Approximate values from a learned model for known or invented materials (not calculations):

Cs2Ni2PdS4 [Fmmm], at 300 K
functional: ML-r²SCAN+rVV10
four phonon percent of heat carrying phonons scattering: 12.1

Mg3In2Se2S4 [R3], at 300 K
functional: ML-r²SCAN
four phonon percent of heat carrying phonons scattering: 9.5

Rb2NaAlF6 [Fm-3m, #225], 300 K
functional: ML-r²SCAN
four phonon percent of heat carrying phonons scattering: 14.3

BaInAsO [P63mc, #186], 300 K
functional: ML-r²SCAN
four phonon percent of heat carrying phonons scattering: 9.9

BaAs2O6 [C2, #5], 300 K
functional: ML-r²SCAN
four phonon percent of heat carrying phonons scattering: 15.8

YAgSeS [P1, #1], 300 K
functional: ML-r²SCAN
four phonon percent of heat carrying phonons scattering: 15.3

Pr3AmGe4O14 [P21, #4], 300 K
functional: ML-r²SCAN
four phonon percent of heat carrying phonons scattering: 11.0

Rb12Au4Se7O [P3, #143], 300 K
functional: ML-r²SCAN+rVV10
four phonon percent of heat carrying phonons scattering: 12.1

LaBiO3 [R3c, #161], 300 K
functional: ML-r²SCAN
four phonon percent of heat carrying phonons scattering: 10.5

HgCdSi2As4 [C2, #5], 300 K
functional: ML-r²SCAN
four phonon percent of heat carrying phonons scattering: 20.0

RbBiW2O8 [C2/c, #15], 300 K
functional: ML-r²SCAN
four phonon percent of heat carrying phonons scattering: 12.4

BeGa2Se2S2 [P-1, #2], 300 K
functional: ML-r²SCAN+rVV10
four phonon percent of heat carrying phonons scattering: 5.50

Li4Al3Si3O12I [P-43n], at 300 K
functional: ML-r²SCAN
four phonon percent of heat carrying phonons scattering: 8.2

CsCdF3 [Pm-3m], at 300 K
functional: ML-r²SCAN
four phonon percent of heat carrying phonons scattering: 19.1

SiTeO4 [Cmc21, #36], 300 K
functional: ML-r²SCAN+U
four phonon percent of heat carrying phonons scattering: 14.5

CdSnAs2 [I-42d, #122], 300 K
functional: ML-r²SCAN+rVV10
four phonon percent of heat carrying phonons scattering: 20.8

Cl2AsP [P-4m2, #115], 300 K
functional: ML-r²SCAN
four phonon percent of heat carrying phonons scattering: 24.5

C16H30N2O4 [C2, #5], 300 K
functional: ML-r²SCAN+rVV10
four phonon percent of heat carrying phonons scattering: 23.2

Y2O2(SO4) [C2/c, #15], 300 K
functional: ML-r²SCAN
four phonon percent of heat carrying phonons scattering: 9.9

TiCl2 [R3m, #160], 300 K
functional: ML-r²SCAN+rVV10
four phonon percent of heat carrying phonons scattering: 5.54

Sr2Bi2O2Se3 [C2/m, #12], 300 K
functional: ML-r²SCAN+rVV10
four phonon percent of heat carrying phonons scattering: 13.3

Sr2SiSe2S2 [P21/m, #11], 300 K
functional: ML-r²SCAN+rVV10
four phonon percent of heat carrying phonons scattering: 17.0

CsCa12Si4O18(SO4)2F [R-3m, #166], 300 K
functional: ML-r²SCAN
four phonon percent of heat carrying phonons scattering: 12.6

RhSbO4 [C2/m], at 300 K
functional: ML-r²SCAN+rVV10
four phonon percent of heat carrying phonons scattering: 3.57